At the ML-r²SCAN with HSE06 band edges level, a missing P atom in In2Sr3P4 [C2/c] (at the chemical potential limit most favorable to the defect) (remark: further charges may be stable) shows a formation energy with Fermi level in mid gap of 1.51 eV.
According to ML-r2SCAN meta-GGA, Ta2C on CdTe(110) has an interface energy of 1.48 J/m².
According to ML-r²SCAN on a learned potential's paths, Al_i diffusion in Rh2Al3Si3 [Pbcm] (path: the easiest) has a migration barrier of 0.64 eV.
According to ML-r²SCAN+rVV10 with HSE06 band edges, a P42/mnm RuO2(101) contact to Pna21 ZnSiN2(010) (remark: this method failed a lab check) has an electron barrier of 2.95 eV.
According to ML-HSE06+SOC, an In0.75Al0.25P0.9375Sb0.0625/InAlAs (In content 81.25%) heterostructure, coherently strained to (001)-oriented InP (remark: this method failed a lab check) has a hole barrier from the first layer into the second of -0.33 eV.
According to ML-HSE06 hybrid DFT, a N dopant on a S site in Al2Cu2Se3S [C2] (remark: further charges may be stable) has a transition level above valence band (0/-1) of 0.38 eV.
According to ML-r²SCAN+rVV10, Pr2O2S [P-3m1] (remark: 4f levels left out) has a predicted band gap of 3.18 eV.
According to ML-DFT (PBEsol), NbV10B2C9 [P6mm] has a predicted band gap of 0.00 eV.
At the ML-r²SCAN+rVV10 level, the TiAl(101)–HfC(110) interface (remark: this method failed a lab check) shows a work of separation of 4.51 J/m².
At the ML-r²SCAN+rVV10 level, the (001) surface of Al2B6O9 [C2] shows a surface energy of 0.38 J/m².
According to ML-r2SCAN meta-GGA, the Cu3K2RbAs2 (20-25) surface [R-3m] has a surface energy of 0.42 J/m².
At the ML-r2SCAN meta-GGA level, the In4HgAs4Se (10-14) surface [R3m] shows an ionization energy of 5.21 eV.
At the ML-r2SCAN meta-GGA level, amorphous Zr51W49 (remark: a learned potential made the glass; the modulus is about 15% above a fully relaxed glass's) shows a Young's modulus of 104 GPa.
According to ML-r2SCAN meta-GGA, SnNb2 [P42/mnm] has a formation energy of -0.15 eV per atom.
At the ML-r²SCAN+rVV10 level, Fm-3m TbAs(100)/Pnma SrTa2O6(100) (remark: this method failed a lab check) shows a work of separation of 0.85 J/m².
According to an ML model of the study of adsorption in HSE06+D4 (starting from r²SCAN's structures), the Ru2Au3Sr3 (0 1 0) surface [Cmcm] has an adsorption energy of O by HSE06+D4 of -0.34 eV.